Learned estimates of DFT results for real and hypothetical materials (not simulated directly)

We ran ML-HSE06 hybrid DFT on dierbium trisulfide (Er2S3) [Ia-3] (remark: 4f levels left out) and found that its estimated Eg is 3.28 eV.

We ran ML-GW (G₀W₀@r2SCAN) on Na3Si6P10 [C2/c] and found that its estimated Eg is 1.69 eV.

We ran ML-HSE06 hybrid DFT on C2H10As2N2O4 [C2/c] and found that its estimated Eg is 4.89 eV.

When C11H16N6O6 [Pbcn] is calculated with ML-HSE06 hybrid DFT, the estimated Eg is 4.20 eV.

When FrICl2 [R-3m] is calculated with ML-HSE06+D3, the estimated Eg is 3.38 eV.

We ran ML-HSE06 with spin-orbit coupling on Na8CaO5 [R-3m] and found that its estimated Eg is 3.38 eV.

We ran ML-HSE06 hybrid DFT on BiGeS4 [C2/c] and found that its estimated Eg is 2.08 eV.

When Li5Y2ScAlPS7 [Cm] is calculated with ML-HSE06+D3, the estimated Eg is 1.90 eV.

When ZrAl3Cu3Au [P-1] is calculated with ML-HSE06 hybrid DFT, the estimated Eg is 0.00 eV.

We ran ML-HSE06 hybrid DFT on (NH4)2(HSO4)(H2VO4) [P2_1] and found that its estimated Eg is 4.66 eV.

We ran an ML model of an optimally tuned hybrid with spin-orbit coupling on stannite Ag2ZnSnTe4 and found that its estimated Eg is 0.50 eV.

When Zn8Ge2Sb2Te6S7 [P-3m1] is calculated with ML-HSE06 hybrid DFT, the estimated Eg is 0.85 eV.